Machine-learning estimates, not calculations

When NdAlO3(11-20) on an AlN(11-20) substrate is calculated with estimated r²SCAN+rVV10, the ideal work of separation is 2.11 J m-2.

We ran estimated r²SCAN+rVV10 on V3B4(001) on a Fe3Al(111) substrate and found that its ideal work of separation is 5.41 J m-2.